Predictions of a model fitted to DFT for real and hypothetical materials (not calculations):

Crystal & Space group & Case & Method & Remark & Result \\
\hline
tetragonal Sr$_2$Ni$_4$Ga$_3$Sn & No. 115 & (118) facet & ML-RPBE & - & COOH adsorption energy (RPBE) -1.25 eV \\
amorphous As30Te54Se16 & - & - & ML-r2SCAN+rVV10 & a learned potential made the glass & density 5.27 g/cm³ \\
monoclinic Cd$_2$AsI & No. 12 & - & ML-DFT-r2SCAN & - & predicted energy gap 1.14 eV \\
CuTe on Si(001) & - & - & ML-r2SCAN with HSE06 band edges & this method failed a lab check & φ$_{Bn}$ 0.37 eV \\
tetragonal TiTcO$_4$ & No. 109 & 300 K & ML-r2SCAN+U & - & isotopically pure κ$_{ph}$ 10.9 W m⁻¹ K⁻¹ \\
cubic Zr$_2$TaNi$_3$ & No. 225 & - & ML-DFT-r2SCAN & - & shear modulus G 52 GPa \\
Al3CrSiC4 & C2/m & - & ML-DFT-r2SCAN & - & bulk modulus B 180 GPa \\
P63/mmc MgMoN2(10-12) on P31c Si3N4(10-10), fit 2 & - & - & ML-r2SCAN+rVV10 & this method failed a lab check & W$_{sep}$ 2.77 J/m2 \\
monoclinic TiNb$_2$MoO$_{10}$ & No. 10 & - & ML-DFT-r2SCAN & - & bulk modulus B 102 GPa \\
Cd$_{0.625}$Zn$_{0.375}$Se/In$_{0.9375}$Al$_{0.0625}$As$_{0.6875}$P$_{0.3125}$ interface, pseudomorphic on GaAs(001) & - & - & ML-HSE06 + spin-orbit coupling & this method failed a lab check & conduction-band offset (second layer minus the first layer) 0.00 eV \\
orthorhombic Lu$_3$AlO$_6$ & No. 36 & Vac$_{O}$ center, defect formation energy minimized over growth conditions & ML-r2SCAN with HSE06 band edges & further charges may be stable & formation energy with the Fermi level at midgap -0.18 eV \\
R-3m KNdTe2(10-14) on Pm-3m BaSnO3(100), fit 3 & - & - & ML-r2SCAN+rVV10 & this method failed a lab check & W$_{sep}$ 1.26 J/m2 \\